In0.9375Ga0.0625As/Zn0.1875Mg0.8125S heterostructure, strained to GaAs (001); ML-HSE06 + SOC (remark: this method failed a lab check); valence band offset of In0.9375Ga0.0625As with respect to Zn0.1875Mg0.8125S 2.5 eV
Sr4Ca2Zr3O12 (P2_1/c), substitutional F on the O site (F_{O}), at the chemical potential limit most favorable to the defect; ML-r2SCAN with HSE06 band edges (remark: further charges may be stable); formation energy (EF = Eg/2) -1.2 eV
Cr (Im-3m), dilute Si solute; ML-r2SCAN meta-GGA; solution enthalpy referenced to the pure solute element -0.5 eV
BaY3Ru (Pmma); ML-r2SCAN meta-GGA; estimated bandgap 0.0 eV
Cs3CeAc3S8 (R-3m), (10-17) surface plane, from the bulk band edges; ML-HSE06 hybrid DFT; ionization potential (IP) 5.1 eV
K2Ba2CaSnHg2Se8 (I-42m), (110) surface plane; ML-r2SCAN meta-GGA; specific surface energy 0.4 J/m2
K3GePo3 (C2/c), Ba in an interstitial position (Ba_{i}); an ML model of the study of a defect (r2SCAN+rVV10, against HSE06's band edges) (remark: further charges may be stable); formation energy of the defect with the Fermi level at mid-gap, under growth conditions that favour it 2.2 eV
Zn2FeCr3O8 (P1), (101) surface plane; ML-r2SCAN meta-GGA; specific surface energy 1.6 J/m2
Cs2CuPu3O12 (P2_1); ML-HSE06 hybrid DFT; ion-clamped dielectric constant 4.3
spinel dilithium molybdate; ML-r2SCANh (remark: without LO-TO splitting); maximum zone-center phonon frequency (no LO-TO splitting) 931 cm^-1
SrCuTiSe3 (Cmcm), (010) surface plane, from the bulk band edges; ML-HSE06 hybrid DFT; ionization potential (IP) 3.2 eV
CaMg2MnS4 (I4/mmm); ML-r2SCAN meta-GGA (remark: without LO-TO splitting); maximum zone-center phonon frequency (no LO-TO splitting) 326 cm^-1